Q: What does ML-DFT (r2SCAN) give for Co3Lu2B6 in Cmmm, orthorhombic?
A: The transport spin polarization Pt is 13 %.

Task: estimate the ML-DFT (r2SCAN) result for Al3Zn5Bi2 in Immm, orthorhombic.
Answer: small-sphere absorption in water over the 700–1350 nm range 2.1 μm²/μm³

Task: estimate the ML-hybrid DFT (HSE06) result for K2AsO3F in I4mm, tetragonal.
Answer: estimated band gap with SOC 5.0 eV

Q: What does ML-r²SCAN+rVV10 shifted to the HSE06 gap give for Y2RbCsTe8 in P4/nbm, tetragonal?
A: The ideal solar cell efficiency η (thickness L = 0.5 μm, direct absorption) is 9 %.

Task: estimate the ML-DFT (r2SCAN) result for Ag6InLi3 in P4mm, tetragonal.
Answer: Fermi-level density of states 0.29 per eV per atom

Q: What does ML-DFT (r2SCAN) give for Al2CaB2C8 in Fmm2, orthorhombic?
A: The F_vib including zero-point energy at 200 K is 123 meV atom⁻¹.

Q: What does ML-DFT (r2SCAN) give for KTlS in Pnma?
A: The ⟨ħω_LO⟩ is 24 meV.

Q: What does ML-r²SCAN+rVV10 give for a trigonal Si3N4(10-10)/SiC(110) (F-43m) junction?
A: The interfacial dipole is 0.1 eV.

Q: What does ML-DFT (r2SCAN) give for Pt2Pd10NiZn7 in I-43m, cubic?
A: The smallest principal Drude plasma energy ħω_p is 3.7 eV.

Task: estimate the ML-DFT (r2SCAN) result for Mg3Sr2H10 in C2/m, monoclinic.
Answer: estimated Eg^dir 3.9 eV

Task: estimate the ML-DFT (r2SCAN) result for Ni5GeAg in P4/mmm.
Answer: second-order elastic constant C66 84 GPa

Q: What does ML-DFT (r2SCAN) give for Rh5GaY4 in P4/mmm, tetragonal?
A: The intensity reflection coefficient at 633 nm is 52 %.